Surrogate-model predictions

## YOF, N in interstitial configuration carrying total charge +3, rhombohedral
ML-predicted r2SCAN results
migration barrier: 1.19 eV

## germanium, mobile interstitial Re carrying total charge +2
surrogate HSE06 results
migration energy: 1.11 eV

## InP (F-43m), Ge migration by the interstitial mechanism, zinc-blende, charge +4
estimated r2SCAN results
kinetic barrier to long-range diffusion: 1.93 eV

## ZnSe (F-43m), Mo interstitial with charge +3, zinc-blende
surrogate r2SCAN results
migration barrier: 1.36 eV

## La2O3 (P-3m1), Zr interstitial [+4], hexagonal
surrogate r2SCAN results
migration barrier: 1.93 eV

## GeO2, +3 state of Nb(i), rutile
ML-predicted r2SCAN results
activation energy for migration: 1.6 eV

## BeO (P63mc), O-site S with an adjacent O vacancy carrying total charge +2, wurtzite
ML-r2SCAN results
migration energy: 2.71 eV

## monoclinic HfO2, -1 state of B in interstitial configuration
surrogate HSE06 results
hopping barrier for long-range diffusion: 1.9 eV

## SiC (F-43m), -1 state of Y substituting C and migrating via a C vacancy, 3C
estimated r2SCAN results
migration barrier: 5.36 eV

## diamond, Y atom at an interstitial site [+3]
ML-predicted r2SCAN results
diffusion barrier: 2.7 eV

## NiSi2 (Fm-3m), Ga on the Ni site paired with a Ni vacancy, fluorite-type
surrogate r2SCAN results
energy barrier for diffusion (excluding formation): 3.46 eV

## zinc-blende GaSb, Ni_i carrying total charge +1
ML-r2SCAN results
activation energy for migration: 0.25 eV